Crystal, Symmetry, Functional, Estimated bandgap [eV]
Ce2Cr2SnC2, P63/mmc, ML-HSE06, 0.00
Mo₂RuPt₇Se₁₈S₂, R3m, ML-HSE06, 0.72
SbRuPt₉S₉, Fm-3m, ML-HSE06, 0.06
C₁₃H₁₁Br₂NO₃S₂, P-1, ML-HSE06, 3.51
C6H5N3, P21/m, ML-GW (G0W0 from r2SCAN), 5.58
BaCaMgN₂, P3m1, ML-HSE06, 2.03
LuCuAg₂Te₃, Fm-3m, ML-HSE06, 1.20
Co2Te3S, P63/mmc, ML-HSE06, 0.00